Output of a DFT surrogate for possibly hypothetical materials

| formula | space group | case | method | remark | result |
|---|---|---|---|---|---|
| PdInRhF₆ | P-31c | - | ML-r2SCAN+U | - | modulus of rigidity 18.2 GPa |
| cubic CsBr(110) covered by orthorhombic Cs₂S₃(010), coincidence cell 2 | - | - | ML-r2SCAN+rVV10 with HSE06 band edges | - | hole barrier from Cs₂S₃ into CsBr 2.02 eV |
| BaGeO₃ | Amm2 | (110) face | an ML model of the study of adsorption in HSE06+D4 (starting from r2SCAN's structures) | - | adsorption energy ΔE_H calculated with HSE06+D4 0.37 eV |
| a-GeZrPbSiOx (Ge:Zr:Pb:Si = 54:31:9:6) | - | - | ML-r2SCAN+rVV10 | a learned potential made the glass | formation energy E_f -2.38 eV atom⁻¹ |
| ordered In₀.₇₅Ga₀.₂₅P | P-43m | temperature: 300 | ML-r2SCAN meta-GGA | - | r2SCAN-BTE orientationally averaged lattice thermal conductivity at 300 K in the isotopically pure limit 50 W m⁻¹ K⁻¹ |
| C₁₃H₁₆F₃NO | P-1 | - | ML-r2SCAN and r2SCAN+rVV10 | - | static εr 3.62 |
| Ba₅GeSb₂ | Pnma | (001) face, from the bulk band edges | ML-r2SCAN+rVV10 | - | ionisation energy 2.26 eV |
| amorphous indium magnesium tin oxide (Mg/(In+Mg+Sn) = 0.08, Sn/(In+Mg+Sn) = 0.07) | - | - | ML-r2SCAN+rVV10 | a learned potential made the glass | Young's modulus E 112 GPa |
| Ag3In8Ga | Pm-3m | - | ML-r2SCAN meta-GGA | - | modulus of rigidity 16.7 GPa |
| TiGeF₆ | P1 | - | ML-r2SCAN+U | - | conduction-band effective mass 16.8 m₀ |
| Pd₂₁In₆Zr₃Ca₁₀ | I-42m | - | ML-r2SCAN meta-GGA | - | E_f -0.73 eV atom⁻¹ |
| orthorhombic Cu₂CdGeS₄(010) covered by rhombohedral AlF₃(01-12) | - | - | ML-r2SCAN+rVV10 with HSE06 band edges | - | hole barrier from AlF₃ into Cu₂CdGeS₄ -6.57 eV |
| a-Si-La-O-N (cation ratio Si:La = 84:16, N/(N+O) = 0.23) | - | - | an ML model of a learned potential | - | mass density ρm 3.19 g cm⁻³ |
| MgS/InP, strained to In₀.₄₃₇₅Ga₀.₅₆₂₅As (001) | - | - | ML-HSE06+SOC | this method failed a lab check | electron barrier from MgS into InP -0.90 eV |
| HfNi₂Ga on top of Si(111) | - | - | ML-r2SCAN meta-GGA | - | specific interface energy γi 0.01 J m⁻² |
| Ag3MnSb8S16 | R3m | - | ML-r2SCAN meta-GGA | - | E_f -0.31 eV atom⁻¹ |